Estimates for ideal, clean interfaces

Calculations on YB6(111) covered by Au(001) with surrogate r2SCAN+rVV10 (remark: this method has passed no lab check, and failed one on pairs that react) yield an ideal work of separation of 1.97 J m-2.

Calculations on Fm-3m La(110) on Pm-3m CoAl(110) with surrogate r2SCAN+rVV10 yield an ideal work of separation of 2.72 J m-2.

Calculations on CrB-type TaB(010) covered by trigonal Ta2C(10-10) with surrogate r2SCAN+rVV10 yield an ideal work of separation of 6.29 J m-2.

Calculations on P63/mmc NiSb(10-10) on Pm-3m VIr3(110) with surrogate r2SCAN+rVV10 yield an ideal work of separation of 2.85 J m-2.

Calculations on P42/mnm TaO2(101) on Pnma Cr3C(010) with surrogate r2SCAN+rVV10 yield an ideal work of separation of 3.2 J m-2.

Calculations on λ-LaBO3(011) covered by hexagonal Cr2AlC(0001) with surrogate r2SCAN+rVV10 (remark: this method failed a lab check: work of separation) yield an ideal work of separation of 0.77 J m-2.

With surrogate r2SCAN+rVV10, we obtain for hexagonal NbSi2(10-10) covered by cubic YMg(110) an ideal work of separation of 3.02 J m-2.

With surrogate r2SCAN+rVV10, we obtain for Pmc21 InGaN2(010) [wurtzite (10-10)] on Pna21 MgGeN2(010) an ideal work of separation of 1.7 J m-2.

With surrogate r2SCAN+rVV10, we obtain for perovskite KMgH3(100) covered by zinc-blende BeTe(100) an ideal work of separation of 1.09 J m-2.

With surrogate r2SCAN+rVV10, we obtain for orthorhombic Nb2C(100) covered by tetragonal V3B2(100) an ideal work of separation of 5.32 J m-2.

Calculations on tetragonal BaWO4(101) covered by hexagonal ScB2(11-20) with surrogate r2SCAN+rVV10 (remark: this method failed a lab check: work of separation) yield an ideal work of separation of 1.05 J m-2.

With surrogate r2SCAN+rVV10, we obtain for orthorhombic ScGe(111) covered by orthorhombic ScSi(010) an ideal work of separation of 1.75 J m-2.

Calculations on Fm-3m Ir(110) on P-3m1 CaI2(0001) with surrogate r2SCAN+rVV10 (remark: this method failed a lab check: work of separation) yield an ideal work of separation of 0.58 J m-2.

With surrogate r2SCAN+rVV10, we obtain for tetragonal Ba2TiSi2O8(100) covered by rhombohedral MgTiO3(0001) an ideal work of separation of 1.15 J m-2.

Calculations on 1T-PdTe2(0001) covered by hexagonal NiAs(10-10) with surrogate r2SCAN+rVV10 yield an ideal work of separation of 0.7 J m-2.

With surrogate r2SCAN+rVV10, we obtain for orthorhombic BaAg2(112) covered by cubic TaN(100) an ideal work of separation of 1.1 J m-2.

Calculations on cubic GaP(111)B covered by rhombohedral Sr2NBr(0001) with surrogate r2SCAN+rVV10 yield an ideal work of separation of 0.28 J m-2.

With surrogate r2SCAN+rVV10, we obtain for cubic RuAl(100) covered by orthorhombic Ir2Si(010) an ideal work of separation of 5.16 J m-2.

With surrogate r2SCAN+rVV10, we obtain for rhombohedral InF3(0001) covered by CsCl-type SmRh(110) (remark: this method failed a lab check: work of separation) an ideal work of separation of 2.4 J m-2.

Calculations on tetragonal CoPt(100) covered by cubic YSb(100) with surrogate r2SCAN+rVV10 yield an ideal work of separation of 2.71 J m-2.

Calculations on cubic AlSb(111)B covered by rhombohedral Ga2O3(0001) with surrogate r2SCAN+rVV10 yield an ideal work of separation of 1.82 J m-2.

With surrogate r2SCAN+rVV10, we obtain for cubic SiC2N4(110) covered by orthorhombic Ta5B6(010) (remark: this method failed a lab check: work of separation) an ideal work of separation of 0.82 J m-2.

With surrogate r2SCAN+rVV10, we obtain for Au(001) on B-ended ScB2(11−21) (aluminium diboride structure) (remark: this method has passed no lab check, and failed one on pairs that react) an ideal work of separation of 2.79 J m-2.

With surrogate r2SCAN+rVV10, we obtain for R-3m B6P(10-11) on R-3m RbTmO2(10-14) an ideal work of separation of 1.38 J m-2.